# Values estimated by a neural network for possibly hypothetical materials (not simulated directly)

When monoclinic Mg3O2S (No. 14) is calculated with ML-r2SCAN+rVV10, the cohesive energy per atom is 4.9 eV per atom. When monoclinic Cs9Rb3Nd8Pb4Se18S6 (No. 12) is calculated with ML-r2SCAN+rVV10, the cohesive energy per atom is 4.3 eV per atom. When triclinic TlLaI3F2Cl (No. 1) is calculated with ML-r2SCAN+rVV10, the cohesive energy per atom is 3.8 eV per atom. We ran ML-DFT (r2SCAN) on tetragonal platinum lutetium nitride (PtLu6N4) (No. 139) and found that its cohesive energy per atom is 6.3 eV per atom. We ran ML-DFT (r2SCAN) on MnAu15Sb4 (C2/m) and found that its cohesive energy per atom is 3.2 eV per atom. We ran ML-DFT (r2SCAN) on orthorhombic lanthanum rhodium antimonide (LaRh2Sb) (No. 62) and found that its cohesive energy per atom is 5.2 eV per atom. We ran ML-r2SCAN+rVV10 on rhombohedral strontium lanthanum selenide (SrLa3Se4) (No. 166) and found that its cohesive energy per atom is 5.5 eV per atom. We ran ML-r2SCAN+rVV10 on Nb3SBr6F (P3m1) and found that its cohesive energy per atom is 4.5 eV per atom.